Approximate values: calculated results with some random noise added.

For the binding energy Eb for neutral defects (isolated defects minus complex) for the B_Si–Ge_Si complex in c-elemental silicon, the approximate HSE06 value is -0.20 eV.
Next is V_Ir-mediated Mo_Ir diffusion in fcc iridium, where approximate r2SCAN puts the vacancy formation energy at about 1.8 eV.
With approximate r2SCAN with HSE06 band edges, the p-SBH for PdTi on amorphous SiO2 (remark: a learned potential made the glass; doubtful) is 4.9 eV.
Approximate r2SCAN puts the migration barrier in all three dimensions for Cl hopping between interstitial positions in tetragonal strontium titanium oxide (singly negative) at about 1.43 eV.
